Properties predicted by machine learning for real and hypothetical materials (not first-principles results).

1. MgP [P6$_{3}$mc]: ML-HSE06+D3 ε(0) 9.4
2. gallium nitride (GaN) [P6$_{3}$mc], point defect H$_{\mathrm{i}}$: an ML model of the study of a defect (r2SCAN, against HSE06's band edges) (remark: further charges may be stable) ΔE$_{f}$ of the defect at midgap under optimal growth conditions for its formation 1.99 eV
3. a-Ge$_{48}$Al$_{35}$Sc$_{17}$: ML-r2SCAN with HSE06's shift (remark: a learned potential made the glass; this method failed a lab check) estimated optical band gap (Tauc) 1.73 eV
4. LiCdBeGaO$_{4}$ [Pc], point defect V$_{\mathrm{O}}^{0}$, O-rich conditions: ML-DFT (r2SCAN) formation enthalpy 4.36 eV
5. amorphous Al67Si33 oxynitride with 45% N: ML-r2SCAN+rVV10 (remark: a learned potential made the glass) E$_{form}$ -2.23 eV atom⁻¹
6. Ag$_{2}$SiSe$_{2}$S [Cmc2$_{1}$], point defect N$_{\mathrm{Se}}$: ML-r2SCAN+rVV10 with HSE06 band edges (remark: further charges may be stable) acceptor ionization energy (-/0) 0.29 eV
7. NaTaO3/Ba0.5Pb0.5TiO3 on SrHf0.25Ti0.75O3(001): an ML model of a dielectric-dependent hybrid + SOC (remark: this method failed a lab check) conduction-band offset (Ba$_{0.5}$Pb$_{0.5}$TiO$_{3}$ minus NaTaO$_{3}$) -0.57 eV
8. Pd$_{4}$SiAs (110) [Pnma]: an ML model of the study of adsorption in HSE06 (starting from r2SCAN's structures) ΔE_H* (HSE06) -0.39 eV
9. RaB$_{2}$O$_{4}$ [Pbcn]: ML-hybrid DFT (HSE06) estimated energy gap 6.16 eV
10. Y$_{4}$IrAg$_{3}$ [R-3m]: ML-DFT (r2SCAN) elastic shear modulus 30.9 GPa
11. barium germanate (BaGeO$_{3}$) [R-3m], point defect As$_{\mathrm{O}}$: ML-r2SCAN with HSE06 band edges (remark: further charges may be stable) (0/+) thermodynamic transition level above the valence band edge 2.29 eV
12. amorphous Ga13S87: an ML model of a learned potential ρ$_{mass}$ 2.29 g/cm3